Predictions of a model fitted to DFT (not calculations).

crystal  space group  theory  reflectance at a wavelength of 633 nm [%]
orthorhombic Pt5Pd6Ga  Immm  ML-DFT-r2SCAN  74
tetragonal Y3ScGa4  P4/mmm  ML-DFT-r2SCAN  61
orthorhombic BaMgPtZn2  Imm2  ML-DFT-r2SCAN  70
tetragonal TiAg4Zn2In  P4/mmm  ML-DFT-r2SCAN  57
Ba3InRu2O9  P-3m1  ML-DFT-r2SCAN  23
tetragonal TmRu4P4  P4/mmm  ML-DFT-r2SCAN  46
RhNi2Ir  P4/nmm  ML-DFT-r2SCAN  77
hexagonal TiCr3Ge2  P63/mmc  ML-DFT-r2SCAN  55